| crystal | symmetry | method | small-sphere absorption in water over the 400–700 nm range [μm²/μm³] |
|---|---|---|---|
| In2PtY | P4/mmm | ML-DFT-r2SCAN | 18 |
| AsBaZr | P4/nmm | ML-DFT-r2SCAN | 14 |
| BiSb2Sc4Te | P2/m | ML-DFT-r2SCAN | 12 |
| CrAl5Zn2 | I4/mmm | ML-DFT-r2SCAN | 8.1 |